Formula	Symmetry	System	Method	Remark	Result
Ca in Cu at 700 K	-	-	ML-r²SCAN	-	free energy of solute segregation to grain boundaries -1.35 eV
amorphous Mg0.7Al0.3O1.15 on Si3Ge	-	-	ML-r2SCAN with hybrid band edges	a learned potential made the glass; this method failed a lab check	conduction band offset (barrier for electrons) 1.79 eV
tetragonal Mn4CaO5	I4/m, no. 87	-	ML-r2SCAN+U	-	estimated band-gap energy 2.46 eV
monoclinic trisodium vanadate	P2/c, no. 13	T = 300 K	ML-r2SCAN+U	-	isotopically pure lattice thermal conductivity 1.99 W m⁻¹ K⁻¹
cubic Nb2Gd2Ca5O13	Fd-3m, no. 227	-	ML-r²SCAN	-	electron effective mass m* 1.54 m0
orthorhombic Tl2SrO4	Pnma, no. 62	antisite Sr on the Tl sublattice	ML-HSE	further charges may be stable	(1+/0) defect level above the top of the valence band 0.41 eV
cubic AlFe3C (110) surface	Pm-3m, no. 221	-	ML-GGA-PBEsol	-	surface energy σ 2.94 J m-2
tetragonal Te16PdPt4Au3	P4/mmm, no. 123	-	ML-r²SCAN	-	room-temperature resistivity 54 μΩ cm
orthorhombic SnZn3Zr2 (001) surface	Fmmm, no. 69	-	ML-r²SCAN	-	surface energy σ 1.60 J m-2
YSb5O12	R-3m	-	ML-HSE	-	estimated band-gap energy 4.74 eV
hexagonal perovskite Ta4Ba5O15	-	interstitial H, defect formation energy minimized over growth conditions	ML-r2SCAN with HSE06 band edges	further charges may be stable	defect formation energy E^f for a mid-gap Fermi level 0.07 eV
cubic Ir2Ce	Fd-3m, no. 227	-	ML-r²SCAN	-	ωp 2.32 eV
In (001) [I4/mmm] deposited on ScNiBi (100) [F-43m]	-	-	ML-r2SCAN+rVV10 with HSE06 band edges	this method failed a lab check	n-type SBH 0.18 eV
SrxCa1−xSnO3 (x = 0.5)/NaSbO3 heterostructure, strained to SrTiO3 (001)	-	-	an ML model of a dielectric-dependent hybrid + SOC	this method failed a lab check	valence band discontinuity ΔEv (positive if higher in the first layer) 0.15 eV
GaAs/InxAl1−xAs (x = 0.125) heterostructure, strained to InP (110)	-	-	ML-HSE06 + SOC	this method failed a lab check	conduction band discontinuity ΔEc (positive if higher in the second layer) 0.75 eV
Ag2AlBSe4	I-4	Ag vacancy	ML-DD-RSH-CAM	further charges may be stable	(0/1-) defect level above the top of the valence band 0.09 eV
orthorhombic Sn7HfO16 (051) surface	Immm, no. 71	-	ML-r²SCAN	-	surface energy σ 1.46 J m-2
orthorhombic Zn4YGe2 (001) surface	Pmma, no. 51	-	ML-r²SCAN	-	surface energy σ 0.79 J m-2
InxGa1−xAs (x = 0.4375)/CdS1−xSex (x = 0.125) heterostructure, strained to Zn0.125Mg0.875Se (110)	-	-	ML-HSE06 + SOC	this method failed a lab check	valence band discontinuity ΔEv (positive if higher in the first layer) 1.33 eV
tetragonal GaAgCa2Te4	I-42m, no. 121	-	ML-r2SCAN+rVV10	-	estimated band-gap energy 1.52 eV
Zr-terminated orthorhombic perovskite-type SrZrO3 (010) covered by Pb (001)	-	-	ML-r2SCAN+rVV10 with HSE06 band edges	-	n-type SBH 1.96 eV
W3Tc/a-ZrO2 stack	-	-	ML-r²SCAN	a learned potential made the glass; this method failed a lab check	Φm,eff 4.09 eV
orthorhombic BaH2I	Fmmm, no. 69	-	ML-r2SCAN+rVV10	-	E_form -1.06 eV atom⁻¹
SiO2–WO3–Al2O3–TiO2 glass (42.8 mol% SiO2, 34.7 mol% WO3, 15.6 mol% Al2O3, 6.9 mol% TiO2)	-	-	ML-r2SCAN+rVV10	a learned potential made the glass	formation energy relative to the pure elements -2.71 eV atom⁻¹
MgS1−xSex (x = 0.0625)/AlxGa1−xAs (x = 0.1875) heterostructure, strained to In0.375Al0.625As (001)	-	-	ML-HSE06 + SOC	this method failed a lab check	valence band discontinuity ΔEv (positive if higher in the first layer) -2.24 eV
LaTaO4	P21/c	Mn on Ta's site	an ML model of the study of a defect (r2SCAN, against HSE06's band edges)	further charges may be stable	defect formation enthalpy at mid-gap EF under the growth conditions most favourable to the defect 0.50 eV
Al2O3–BaO–HfO2–SrO glass (33.3 mol% Al2O3, 29.3 mol% BaO, 22.7 mol% HfO2, 14.7 mol% SrO)	-	-	ML-r2SCAN+rVV10	a learned potential made the glass	mass density 4.92 g/cc
KBiS2 (11-20) [R-3m]/Ca4Sb2O (001) [I4/mmm]	-	-	ML-r2SCAN+rVV10 with HSE06 band edges	-	valence band discontinuity ΔEv (positive if higher in the film) -1.77 eV
cubic TiCu4S4	P-43m, no. 215	-	ML-r2SCAN+rVV10	without LO-TO splitting	ω_max(Γ) 456 cm-1
Si42S33As18Sb7 glass	-	-	ML-r2SCAN+D3	a learned potential made the glass	energy of formation (E_form) -0.25 eV atom⁻¹
cubic Co24Sc7GdC8	Pm-3m, no. 221	-	ML-GGA-PBEsol	-	compression modulus 218 GPa
Yb3Ge5/InAlAs2 (001) interface	-	-	ML-r²SCAN	-	interface energy per unit area 0.16 J m-2